Values estimated by a neural network for known or invented materials (not calculations)

ZrNbCr4 intermetallic [No. 216]
functional: ML-DFT-r2SCAN
density: 7.6 g/cc